Crystal & Functional & Remark & E_form [eV atom⁻¹] \\
\hline
melt-quenched amorphous Al0.54Mg0.4P0.06O1.36 & ML-r2SCAN+rVV10 & a learned potential made the glass & -3.09 \\
amorphous In79Ga13Al8 oxide & ML-r2SCAN+rVV10 & a learned potential made the glass & -1.92 \\
amorphous Co51B37P12 & ML-r2SCAN & a learned potential made the glass & -0.11 \\
melt-quenched amorphous La0.54Si0.39Ta0.07O1.77 & ML-r2SCAN+rVV10 & a learned potential made the glass & -3.47 \\